Neural-network predictions for real and hypothetical materials:

ML-r2SCAN predicts that NbFe₆Be (space group Pm3̄m, #221) has a density of 7.62 g/cm³.

ML-r2SCAN gives Ba₃Zn₂AsSi (space group Imm2, #44) a permittivity at 633 nm (ε2) of 11.3.

ML-r²SCAN+rVV10 predicts that Ba2VBi4SbAu4 (space group I4/mmm) has an interband ε2 (3 eV) of 13.1.

ML-r2SCAN gives Gd5Zn2Se2 (space group Cmcm) a mean field temperature of 239 K.